Surrogate-model predictions

Crystal, Symmetry, System, Theory, Result
CdTe, -, O_i–Cl_Te complex, ML-estimated HSE, E_bind (isolated defects minus complex) for neutral defects 0.42 eV
monoclinic HfO2, -, Se_O–Nb_Hf complex, surrogate HSE, E_bind (isolated defects minus complex) for Nb_Hf^0 + Se_O^0 -> (Nb_Hf-Se_O)^0 0.41 eV
Si, -, Si_i–C_Si complex, estimated HSE, E_bind (isolated defects minus complex) for Fermi level in the middle of the gap 1.22 eV
MgO, Fm-3m, Ga on Mg's site next to Sc on Mg's site, estimated HSE, E_bind (isolated defects minus complex) for Ga_Mg^+ + Sc_Mg^+ -> (Ga_Mg-Sc_Mg)^2+ -0.41 eV
alpha-Al2O3, -, Co_i–In_Al complex, ML-HSE, E_bind (isolated defects minus complex) for In_Al^0 + Co_i^+ -> (In_Al-Co_i)^+ 0.16 eV
4H-SiC, -, F_i–Cu_i complex, ML-estimated HSE, E_bind (isolated defects minus complex) for Cu_i^+ + F_i^- -> (Cu_i-F_i)^0 0.92 eV
rhombohedral LaAlO3, R-3c, Sn on Al's site next to Sn on La's site, ML-estimated HSE, E_bind (isolated defects minus complex) for neutral defects 1.67 eV
Ge, -, Ni_i–Li_i complex, surrogate HSE, E_bind (isolated defects minus complex) for neutral defects 0.11 eV
GaAs, -, F_i–Si_Ga complex, estimated HSE, E_bind (isolated defects minus complex) for neutral defects 1.74 eV
monoclinic HfZrO4, Pc, "Cd_Hf–Al_Hf complex, ordered alloy", estimated HSE, E_bind (isolated defects minus complex) for Fermi level at the conduction band minimum 0.01 eV
monoclinic Ga2O3, -, Ga_i–Te_O complex, ML-HSE, E_bind (isolated defects minus complex) for Te_O^2+ + Ga_i^3+ -> (Te_O-Ga_i)^5+ -1 eV
InP, -, V_In–K_In complex, estimated HSE, E_bind (isolated defects minus complex) for K_In^- + V_In^0 -> (K_In-V_In)^- 1.57 eV
α-quartz SiO2, P3221, Na on Si's site next to S on O's site, ML-predicted HSE, E_bind (isolated defects minus complex) for Na_Si^0 + S_O^+ -> (Na_Si-S_O)^+ 6.14 eV
tungstenite (WS2), P6_3/mmc, Mn_i–Re_W complex, estimated HSE, E_bind (isolated defects minus complex) for Re_W^+ + Mn_i^+ -> (Re_W-Mn_i)^2+ -0.05 eV
GaN, -, Na_i–Ta_Ga complex, ML-predicted HSE, E_bind (isolated defects minus complex) for Fermi level at the valence band maximum -0.83 eV
α-quartz GeO2, -, Mo_Ge–Hf_Ge complex, ML-predicted HSE, E_bind (isolated defects minus complex) for Hf_Ge^0 + Mo_Ge^+ -> (Hf_Ge-Mo_Ge)^+ 0.26 eV
bixbyite In2O3, Ia-3, Ge_In–Ge_In complex, estimated HSE, E_bind (isolated defects minus complex) for Fermi level in the middle of the gap -0.3 eV
monoclinic InGaZnO4, P2/m, "Sc_Ga–Hf_Zn complex, ordered alloy", ML-predicted HSE, E_bind (isolated defects minus complex) for Fermi level in the middle of the gap 0.14 eV
tetragonal rutile SnO2, -, Mg_Sn–Br_O complex, ML-predicted HSE, E_bind (isolated defects minus complex) for neutral defects 3.64 eV
2H-MoS2, P6_3/mmc, Cl_S–B_Mo complex, surrogate HSE, E_bind (isolated defects minus complex) for B_Mo^2- + Cl_S^+ -> (B_Mo-Cl_S)^- 1.65 eV
AlN, -, Li_i–Sn_Al complex, ML-estimated HSE, E_bind (isolated defects minus complex) for Fermi level in the middle of the gap -0.5 eV
CuAu-I ordered InGaAs2, -, "Zr_Ga–Be_Ga complex, ordered alloy", estimated HSE, E_bind (isolated defects minus complex) for neutral defects 0.93 eV
ZnO, -, Li_i–Cu_i complex, ML-predicted HSE, E_bind (isolated defects minus complex) for Fermi level in the middle of the gap -0.27 eV
bixbyite Sc2O3, -, Fe_i–O_Sc complex, ML-predicted HSE, E_bind (isolated defects minus complex) for O_Sc^4- + Fe_i^0 -> (O_Sc-Fe_i)^4- 2.51 eV